Estimates for ideal, clean interfaces

surrogate r2SCAN+rVV10 predicts that cubic Pd$_{13}$Te$_3$ (111) grown on chalcopyrite-type CuPN$_2$ (100) (remark: this method failed a lab check: work of separation) has a work of separation of 2.8 J/m².
surrogate r2SCAN+rVV10 gives TaN (10$\bar{1}$1) (P$\bar{6}$m2) grown on hexagonal AlB$_2$ (10$\bar{1}$1) a work of separation of 3.4 J/m².
surrogate r2SCAN+rVV10 predicts that rhombohedral LiPb (10$\bar{1}$1) grown on tetragonal Hf$_3$Ge$_2$ (110) has a work of separation of 2.2 J/m².
surrogate r2SCAN+rVV10 gives hexagonal BaAgSb (10$\bar{1}$0) grown on cubic OsSi (110) a work of separation of 1.5 J/m².
surrogate r2SCAN+rVV10 predicts that fcc Pt (100) grown on orthorhombic K$_2$PtS$_2$ (001) (remark: this method failed a lab check: work of separation) has a work of separation of 0.7 J/m².
surrogate r2SCAN+rVV10 gives TiSi$_2$ (021) (Cmcm) grown on hexagonal MgB$_2$ (10$\bar{1}$1) a work of separation of 2.4 J/m².
surrogate r2SCAN+rVV10 gives P63/mmc Ta3AlC2(0001) on P4/nmm SnO(001) (remark: this method failed a lab check: work of separation) a work of separation of 1.7 J/m².
surrogate r2SCAN+rVV10 predicts that rutile IrO$_2$ (100) grown on cubic CsBr (110) (remark: this method failed a lab check: work of separation) has a work of separation of 0.8 J/m².
surrogate r2SCAN+rVV10 gives hexagonal TaB$_2$ (0001) grown on rhombohedral RbHoO$_2$ (10$\bar{1}$1) (remark: this method failed a lab check: work of separation) a work of separation of 0.9 J/m².
surrogate r2SCAN+rVV10 gives L12 NbIr$_3$ (100) grown on cubic CsBr (110) (remark: this method failed a lab check: work of separation) a work of separation of 0.7 J/m².
surrogate r2SCAN+rVV10 gives fcc Cu (111) grown on rhombohedral RbLaSe$_2$ (0001) (remark: this method failed a lab check: work of separation) a work of separation of 0.4 J/m².
surrogate r2SCAN+rVV10 gives cubic V$_3$Sn (100) grown on orthorhombic Zr$_2$Se (110) a work of separation of 3 J/m².
surrogate r2SCAN+rVV10 predicts that cubic TiRu (111) grown on hexagonal TaS$_2$ (0001) has a work of separation of 2.7 J/m².
surrogate r2SCAN+rVV10 predicts that fcc Pb (111) grown on tetragonal Nb$_5$Se$_4$ (110) has a work of separation of 0.8 J/m².
surrogate r2SCAN+rVV10 predicts that Fm-3m LiI(110) on Fd-3m ZnGa2O4(100) has a work of separation of 1.1 J/m².
surrogate r2SCAN+rVV10 predicts that cubic BaNbO$_3$ (100) grown on bcc Ta (110) has a work of separation of 3 J/m².
surrogate r2SCAN+rVV10 gives fcc Cu (100) grown on rhombohedral RbHoS$_2$ (0001) (remark: this method failed a lab check: work of separation) a work of separation of 0.3 J/m².
surrogate r2SCAN+rVV10 predicts that tetragonal BaNb$_4$O$_6$ (001) grown on cubic ZrN (100) has a work of separation of 1.4 J/m².
surrogate r2SCAN+rVV10 predicts that Pm-3m MgAg(110) on Pm-3m SrHg(100) has a work of separation of 1.6 J/m².
surrogate r2SCAN+rVV10 gives tetragonal Ba$_2$Nb$_5$O$_9$ (001) grown on cubic FeCo (110) a work of separation of 2.2 J/m².
surrogate r2SCAN+rVV10 gives antifluorite Mg$_2$Si (110) grown on monoclinic LaTaO$_4$ (001) a work of separation of 1 J/m².
surrogate r2SCAN+rVV10 predicts that Fm-3m HfN(100) on Pm-3m ThRh3(110) has a work of separation of 3.7 J/m².
surrogate r2SCAN+rVV10 gives hexagonal Sr (10$\bar{1}$1) grown on hexagonal FeSn (10$\bar{1}$0) a work of separation of 1.7 J/m².
surrogate r2SCAN+rVV10 gives tetragonal ZrAl$_3$ (001) grown on orthorhombic BaCu$_2$Se$_2$ (001) (remark: this method failed a lab check: work of separation) a work of separation of 2.1 J/m².